CuTiTeO5 in P21/c, Cu vacancy; ML-HSE06 (remark: further charges may be stable); (−1/0) acceptor level above the valence band: 0.85 eV
tetragonal AgGaAlP5 in I-4, vacancy on the P sublattice; ML-DD-RSH-CAM (remark: further charges may be stable); (−1/0) acceptor level above the valence band: 0.90 eV
orthorhombic scandium(III) selenide in Fddd, substitutional N on the Se site; ML-HSE06 (remark: further charges may be stable); (−1/0) acceptor level above the valence band: 0.01 eV
orthorhombic ScAlN2 in Pmc2_1, substitutional Mg on the Sc site; ML-HSE06 (remark: further charges may be stable); (−1/0) acceptor level above the valence band: 0.54 eV
orthorhombic CaBiO2F in Cmcm, vacancy on the O sublattice; ML-r2SCAN with HSE06 band edges (remark: further charges may be stable); (−1/0) acceptor level above the valence band: 3.65 eV
cubic aluminium chloride in Pm-3m, native Cl interstitial; ML-r2SCAN with HSE06 band edges (remark: further charges may be stable); (−1/0) acceptor level above the valence band: 2.61 eV
monoclinic zirconium molybdate in C2/m, substitutional In on the Zr site; ML-r2SCAN+rVV10 with HSE06 band edges (remark: further charges may be stable); (−1/0) acceptor level above the valence band: 1.03 eV
triclinic Ba15H13BrBi2O2S in P-1, vacancy on the H sublattice; ML-r2SCAN+rVV10 with HSE06 band edges (remark: further charges may be stable); (−1/0) acceptor level above the valence band: 1.60 eV
monoclinic dibarium trisilicate in P2_1, substitutional N on the O site; ML-r2SCAN with HSE06 band edges (remark: further charges may be stable); (−1/0) acceptor level above the valence band: 2.20 eV
tetragonal ZrMg3CuN4 in I4_1/a, substitutional Li on the Mg site; ML-r2SCAN with HSE06 band edges (remark: further charges may be stable); (−1/0) acceptor level above the valence band: 0.39 eV
tetragonal Ba2ZrO4 in I4/mmm, substitutional K on the Ba site; ML-DD-RSH-CAM (remark: further charges may be stable); (−1/0) acceptor level above the valence band: 1.74 eV
Mg2CdZnS4 in I-42m, N on S's site; ML-r2SCAN with HSE06 band edges (remark: further charges may be stable); (−1/0) acceptor level above the valence band: 1.06 eV
orthorhombic BeZn4Se4S in Imm2, substitutional Au on the Be site; ML-r2SCAN with HSE06 band edges (remark: further charges may be stable); (−1/0) acceptor level above the valence band: 1.09 eV
monoclinic Al2SnSi2O8 in C2/c, vacancy on the Al sublattice; ML-r2SCAN with HSE06 band edges (remark: further charges may be stable); (−1/0) acceptor level above the valence band: 1.44 eV
monoclinic Mg3TeSe2 in C2/c, substitutional Sb on the Se site; ML-HSE06 (remark: further charges may be stable); (−1/0) acceptor level above the valence band: 0.69 eV
monoclinic BaSn2O3 in C2/c, substitutional In on the Sn site; ML-HSE06 (remark: further charges may be stable); (−1/0) acceptor level above the valence band: 0.58 eV
MgHgTeSe in R3m, N on Se's site; ML-r2SCAN+rVV10 with HSE06 band edges (remark: further charges may be stable); (−1/0) acceptor level above the valence band: 0.02 eV
rhombohedral GaSi2As in R3m, substitutional C on the As site; ML-HSE06 (remark: further charges may be stable); (−1/0) acceptor level above the valence band: 0.05 eV
orthorhombic BaAg2GeSe4 in I222, substitutional Ga on the Ge site; ML-HSE06 (remark: further charges may be stable); (−1/0) acceptor level above the valence band: 0.02 eV
rhombohedral MgZnTe2 in R3m, substitutional Cr on the Mg site; ML-r2SCAN+rVV10 with HSE06 band edges (remark: further charges may be stable); (−1/0) acceptor level above the valence band: 1.62 eV
rhombohedral RbNa2Ag3As2 in R-3m, substitutional vanadium on the Na site; ML-HSE06 (remark: further charges may be stable); (−1/0) acceptor level above the valence band: 1.25 eV
rhombohedral barium metasilicate in R-3m, substitutional Sb on the Si site; ML-HSE06 (remark: further charges may be stable); (−1/0) acceptor level above the valence band: 3.50 eV
orthorhombic Rb2Zn3S4 in Ibam, substitutional N on the S site; ML-DD-RSH-CAM (remark: further charges may be stable); (−1/0) acceptor level above the valence band: 1.98 eV
rhombohedral La6YBiO12 in R-3, substitutional In on the Bi site; ML-HSE06 (remark: further charges may be stable); (−1/0) acceptor level above the valence band: 3.14 eV
monoclinic PdGeS3 in C2/m, substitutional Sb on the Ge site; ML-HSE06 (remark: further charges may be stable); (−1/0) acceptor level above the valence band: 1.75 eV
tetragonal Gd10S19 in P4_2/n, vacancy on the Gd sublattice; ML-DD-RSH-CAM (remark: further charges may be stable); (−1/0) acceptor level above the valence band: 0.34 eV
InNbO4 in P2/c, N on O's site; ML-HSE06 (remark: further charges may be stable); (−1/0) acceptor level above the valence band: 2.12 eV
tetragonal CBr in I4_1/amd, substitutional S on the Br site; ML-HSE06 (remark: further charges may be stable); (−1/0) acceptor level above the valence band: 1.78 eV
triclinic SrLi2Mg3Ga2S8 in P-1, substitutional C on the S site; ML-r2SCAN with HSE06 band edges (remark: further charges may be stable); (−1/0) acceptor level above the valence band: 1.82 eV
rhombohedral Na7TaO6 in R3, Ta-on-Na antisite; ML-HSE06 (remark: further charges may be stable); (−1/0) acceptor level above the valence band: 4.42 eV
triclinic Na2Y2ZrTiS8 in P1, substitutional vanadium on the Y site; ML-HSE06 (remark: further charges may be stable); (−1/0) acceptor level above the valence band: 1.36 eV
monoclinic thulium sesquisulfide in C2/m, vacancy on the S sublattice; ML-r2SCAN with HSE06 band edges (remark: further charges may be stable; 4f levels left out); (−1/0) acceptor level above the valence band: 2.80 eV